Machine-learning estimates, not calculations

According to ML-HSE06, a complex of F substituting for C and O in place of one C atom in 4H-SiC has a complex binding energy with E_F at the conduction band's bottom of 1.72 eV.